Fe and Sb on each other's sites in Pt6FeSb2 in P-62m (charge: 0) was studied in ML-DFT-r2SCAN, where its close anti-site pair energy equals 0.62 eV.